{"compound": "Sr5Y4Po2Sb2Rh4", "space_group": "P6/mmm, No. 191", "method": "ML-DFT (r2SCAN)", "cohesive energy [eV/atom]": 4.30}
{"compound": "RaV2O6", "space_group": "Pbam, No. 55", "method": "ML-DFT (r2SCAN)", "cohesive energy [eV/atom]": 5.89}
{"compound": "CsIn3S5", "space_group": "R32, No. 155", "method": "ML-r²SCAN+rVV10", "cohesive energy [eV/atom]": 3.60}
{"compound": "Ba2Sr4In33Bi33O3", "space_group": "Cmmm, No. 65", "method": "ML-r²SCAN+rVV10", "cohesive energy [eV/atom]": 2.93}